Y4GeTe4 in Pc was studied in ML-r2SCAN, where its predicted bandgap energy equals 0.00 eV. Within ML-r2SCAN, Al4Cr2Hf in I4/mmm is found to have a predicted bandgap energy of 0.00 eV. Within ML-r2SCAN, Ba3NiRuIrO9 in P-3m1 is found to have a predicted bandgap energy of 0.13 eV. Within ML-r2SCAN, CaB2C2 in P4/mbm is found to have a predicted bandgap energy of 0.27 eV. Within ML-r2SCAN, ScRbF3 in R-3m is found to have a predicted bandgap energy of 0.00 eV. Pd2Rh2In in P4/mbm was studied in ML-r2SCAN, where its predicted bandgap energy equals 0.00 eV. Within ML-r²SCAN+U, SnVF4 in C2/m is found to have a predicted bandgap energy of 1.47 eV. Within ML-r2SCAN, Hf4In8Te2Pd3 in P-6 is found to have a predicted bandgap energy of 0.00 eV. PbTl3Rb3O8 in P-1 was studied in ML-r2SCAN, where its predicted bandgap energy equals 1.18 eV. C17H18I2O in P21 was studied in ML-r²SCAN+rVV10, where its predicted bandgap energy equals 3.13 eV. Within ML-r2SCAN, Al3Sc5Ca in P63/mcm is found to have a predicted bandgap energy of 0.00 eV. NaTi6Ta4P3NS25 in P3 was studied in ML-r2SCAN, where its predicted bandgap energy equals 0.00 eV. Bi7CoSb24O48 in P1 was studied in ML-r²SCAN+rVV10, where its predicted bandgap energy equals 1.16 eV. In4Ni4Ba in P42/nmc was studied in ML-r2SCAN, where its predicted bandgap energy equals 0.00 eV. Ir2MoY3 in P4/mmm was studied in ML-r2SCAN, where its predicted bandgap energy equals 0.00 eV. Within ML-r²SCAN+U, MnZnMgF6 in C2/m is found to have a predicted bandgap energy of 3.80 eV.